| compound | functional | remark | barrier height for holes going from β-In0.5Ga1.5O3 to β-Al0.5In0.5GaO3 [eV] |
|---|---|---|---|
| interface of β-(In0.25Ga0.75)2O3 with β-Al0.5In0.5GaO3 (substrate: β-Ga2O3(010)) | an ML model of a dielectric-dependent hybrid + SOC | this method failed a lab check | -0.17 |